# A fitted model's guesses for possibly hypothetical materials

(001)-oriented PtBr2 surface in P2_1/c, from the bulk band edges; ML-HSE06 hybrid DFT; VBM depth below vacuum: 6.54 eV
Na2HgGeS4 in Pna2_1; ML-HSE06 hybrid DFT; predicted bandgap: 2.88 eV
LaNiIrSnP in P4/nmm; ML-r2SCAN meta-GGA; ħω_p: 3.63 eV
(310)-oriented Cu3Al surface in Pm-3n; ML-r2SCAN meta-GGA; specific surface energy: 1.66 J/m^2
interface between PdGe and β-Ga2O3(001); ML-r²SCAN with HSE06 band edges (remark: this method failed a lab check); φBn: 1.03 eV
I4/mmm Ba2ZrO4(001) on P-3m1 SrMg2As2(10-11); ML-r²SCAN+rVV10 with HSE06 band edges; valence band offset ΔEv (positive if lower in the substrate): -2.71 eV
NaYMg30O32 in P4/mmm; ML-r2SCAN meta-GGA; ΔEf: -2.97 eV atom⁻¹
CuGeTeO6 in P312, (0001) surface; ML-r²SCAN+U; VBM depth below vacuum: 7.56 eV
Hf9Th5Ge2O32 in P-42m; ML-HSE06 hybrid DFT; predicted bandgap: 6.09 eV
monolayer MoS2 on NiSi2(110); ML-r²SCAN+rVV10; unrelaxed W_sep: 0.37 J/m^2
CuZn(110)/SrMoO4(001) interface; ML-r²SCAN+rVV10 (remark: this method failed a lab check); work of separation: 0.50 J/m^2
PbInGe4N7 in P31c, neutral vacant nitrogen site (Va_{N}), N-rich growth conditions; ML-r2SCAN meta-GGA; defect formation enthalpy ΔHf: 1.72 eV
ScRhCrSe4 in Cm; ML-r2SCAN meta-GGA; ΔEf: -1.07 eV atom⁻¹
(010)-oriented SrAsP2 surface in P-1; ML-r2SCAN meta-GGA; work function Φ: 3.30 eV
Ca4Bi3P in P3m1; ML-GGA-PBEsol; predicted bandgap: 0.00 eV
Zr3Nb4SnAs4O24 in Cc; ML-r2SCAN meta-GGA; compression modulus: 86 GPa
Ba10N5BrCl4 in P21; ML-r2SCAN meta-GGA; valence-band hole effective mass: 5.9 mₑ
(010)-oriented AuGeTe surface in Pca2_1; ML-RPBE; H adsorption energy (RPBE): 0.51 eV
PtTe2/ML WSSe (S side down) junction; ML-r²SCAN+rVV10; unrelaxed W_sep: 0.29 J/m^2
Cu7Ge4 in P-43m, (100) surface; ML-r2SCAN meta-GGA; work function Φ: 4.67 eV
C2H9CoNO7P2 in P-1; ML-r²SCAN+U+rVV10; valence-band hole effective mass: 17.5 mₑ
W in Pm-3n, isolated La solute atom; ML-r2SCAN meta-GGA; E_sol relative to the pure solute element: 5.23 eV
amorphous Si72Li18B10 oxide; ML-r²SCAN+rVV10 (remark: a learned potential made the glass); density (d): 2.23 g/cm^3
Al(CO3)F in P-6; ML-r²SCAN and r²SCAN+rVV10; low-frequency dielectric constant: 5.29